Surrogate-model predictions

crystal  symmetry  system  method  result
beta-SiC  -  interstitial Co adjacent to a single Be atom replacing Si  ML-HSE06  fixed-charge binding energy (q = +1) 2.49 eV
beta-Si3N4  P63/m  Al_Si-Be_i complex  ML-predicted HSE06  complex binding energy, Al_Si(-1) + Be_i(0) → Al_Si–Be_i(-1) 0.23 eV
HfZrO4  Pc  interstitial Mn beside C in place of one O atom, an ordered alloy  estimated HSE06  binding energy for C_O(-1) + Mn_i(+1) → C_O–Mn_i(0) 2.19 eV
rutile SnO2  P42/mnm  La-on-Sn substitution and Hf occupying one Sn site on neighbouring sites  ML-HSE06  binding energy for Hf_Sn(0) + La_Sn(+1) → Hf_Sn–La_Sn(+1) 0.47 eV